Formula & Symmetry & Method & Heat of formation [eV/atom] \\
\hline
Ag1 Ga3 S3 & C2/m, #12 & ML-r²SCAN & -0.61 \\
Cu2 Mg4 Pt1 & R-3m, #166 & ML-r²SCAN & -0.29 \\